largely disordered Co3V deposited on HfO2, interfacial oxygen 4.5 nm⁻² was studied in ML-r2SCAN (remark: a learned potential made the glass; this method failed a lab check), where its effective work function equals 4.6 eV.
Within ML-r²SCAN+rVV10, YTe3 (yttrium tritelluride) [Pmm2] is found to have a plasma frequency of 5.6 eV.
Within ML-r²SCAN+U, CrFeCuAgO4 [P2/c] (remark: without LO-TO splitting) is found to have a highest zone-center phonon of 692 cm⁻¹.
ZnSnAs2 (110) (I-42d)/NdNbO4 (22-1) (C2/c) was studied in ML-r²SCAN+rVV10 with HSE06 band edges (remark: 4f levels left out), where its valence offset (film less substrate) equals 3.3 eV.
Within ML-r²SCAN+rVV10 with HSE06 band edges, K2PtCl6 (100) (Fm-3m)/Ag2BaS2 (0001) (P-3m1) is found to have a valence offset (film less substrate) of -1.8 eV.
Within ML-r2SCAN, a (111) slab of CoPr2C [Cmcm] is found to have a surface energy of 1.0 J/m².
Within ML-r2SCAN, K2Ni3Se4 [Fddd] (remark: without LO-TO splitting) is found to have a highest zone-center phonon of 287 cm⁻¹.
Within ML-r2SCAN, NaSr3GaSb2Te2 [P21/c] is found to have an estimated band gap of 1.1 eV.
Within ML-r²SCAN+rVV10 with HSE06 band edges, Cu3NbSe4 (100) (P-43m)/TiO2 (100) (P42/mnm) is found to have a valence offset (film less substrate) of 2.5 eV.
A (110) slab of CuIrZr [Cmcm] was studied in ML-r2SCAN, where its work function equals 3.8 eV.
CuBO2 [I-42d] (temperature: 300) was studied in ML-r2SCAN, where its mean lattice thermal conductivity with one isotope of each element at 300 K by the Boltzmann equation in r2SCAN equals 5 W/(m K).
A (210) slab of SnICl [Pnma] (from the bulk band edges) was studied in ML-HSE06, where its ionization energy equals 6.5 eV.
Mg2Sc2Si2PPd11 [C2/m] was studied in ML-r2SCAN, where its plasma frequency equals 3.4 eV.
Within ML-r²SCAN+rVV10, a ZrO2 (101) (P42/nmc)/Co2Si (100) (Pnma) stack (remark: this method failed a lab check) is found to have a work of separation of 2.2 J/m².
IrAuF6 [P-1] was studied in ML-r²SCAN+rVV10, where its electron effective mass equals 5 electron masses.
Within ML-r²SCAN with HSE06's shift, amorphous Al70Si17Fe13 oxide (remark: a learned potential made the glass; this method failed a lab check) is found to have an estimated Tauc gap of 4.4 eV.
Within ML-PBEsol, Lu5Co2Ru3C5 [P63mc] is found to have a shear modulus of 73 GPa.
Rb2NbF6 [Fm-3m] was studied in ML-r²SCAN+rVV10, where its formation energy equals -3.3 eV per atom.
F-43m ZnTe(111)B on I41/amd HfSiO4(100) was studied in ML-r²SCAN+rVV10 with HSE06 band edges, where its valence offset (film less substrate) equals 4.4 eV.
Within ML-r2SCAN, Pd3Mg2Sb [P-3m1] is found to have a shear modulus of 35 GPa.
A (001) slab of BiLaTe [P4/nmm] was studied in ML-r²SCAN+rVV10, where its work function equals 5.0 eV.
Within ML-r²SCAN+rVV10, a (001) slab of AlSr3P3 [Pnma] (from the bulk band edges) is found to have an ionization energy of 2.5 eV.
Re (0001)/KCl (001) (rock salt type) was studied in ML-r²SCAN+rVV10 with HSE06 band edges, where its electron barrier equals 2.8 eV.
A (001) slab of Ga3Sc5 [Amm2] was studied in ML-r2SCAN, where its surface energy equals 1.3 J/m².
BiRaCsTeO6 [R-3m] (absolute temperature 300 K) was studied in ML-r2SCAN, where its isotopically pure lattice thermal conductivity equals 2.0 W/(m K).
Ag2BaSiSeTe3 [Cm] was studied in ML-r2SCAN (remark: without LO-TO splitting), where its highest zone-center phonon equals 393 cm⁻¹.
Within ML-r2SCAN, AgSc [Pm-3m] (remark: without LO-TO splitting) is found to have a highest zone-center phonon of 174 cm⁻¹.
ScIr2 on AlGaAs2(110) was studied in ML-r²SCAN with HSE06 band edges (remark: this method failed a lab check), where its electron barrier equals 0.7 eV.
Within ML-r2SCAN, Tl2CaBa2Ge2S6O28 [R3c] is found to have a hole mass of 11 m_e.
Ta3CuTe8 [P21/c] was studied in ML-r2SCAN, where its bulk modulus equals 25 GPa.
amorphous Si47Ge43Ca10 oxide was studied in ML-r²SCAN+rVV10 (remark: a learned potential made the glass), where its formation energy equals -2.5 eV/atom.
SrO2 (strontium dioxide) [Pa-3] was studied in ML-r²SCAN+rVV10, where its shear modulus equals 27 GPa.